Learned estimates of DFT results for materials that may not exist (not first-principles results)

| Formula | Symmetry | Case | Method | Remark | Result |
|---|---|---|---|---|---|
| BiTeI | F-43m | temperature: 300 | ML-r2SCAN+rVV10 | - | mean lattice thermal conductivity with one isotope of each element at 300 K by the Boltzmann equation in r2SCAN 0.83 W/(m K) |
| a-Ni₆₉Si₁₁Zr₂₀ | - | - | ML-DFT-r2SCAN | a learned potential made the glass | density 8.01 g/cm³ |
| NaCaSi₄ | R3m | - | ML-DFT-r2SCAN | - | shear modulus 32.9 GPa |
| monolayer BiOI in contact with WSi₂ (110) | - | - | ML-r2SCAN+rVV10 | - | unrelaxed work of separation 0.60 J/m² |